ML-r²SCAN+rVV10 gives monoclinic Cs$_{2}$Se$_{3}$S(111) (No. 14) an ionization energy of 4.1 eV.